Estimates, from a fitted model

# ML-estimated band gap [eV]; ML-estimated Debye temperature θ_D [K]; ML-estimated average volume per atom [Å³]
TeS3 = 1.99 175 25.9
In0.998Dy0.002VO4 = 3.32 420 13.37
RbBi5S6 = 0.85 169 27.7
Sc2FeS3.4O0.6 (Fd-3m) = 1.65 374 19.01
Fe2O(SeO4)2 = 2.40 386 12.98
CsNb3SCl7 = 1.21 206 24.1
ZnSnTe3 = 0.81 172 32.3
Bi1.73Sb0.27YO4Cl = 2.32 299 16.46
KYGe0.04Sn0.96S4 = 2.56 220 26.9
Cs6ZnS4 = 3.07 135 37.0
Cs2Ce4ZrAg2Te10 = 0.95 146 35.4
InAs0.62Sb0.38 = 0.13 227 30.3
GaScSe4Zn = 1.99 241 24.1
HfS1.6Te0.4 = 1.13 215 24.2
MgSr0.45Ca2.55O4 = 6.33 608 13.11
MgBiAgSe3 = 0.77 191 24.3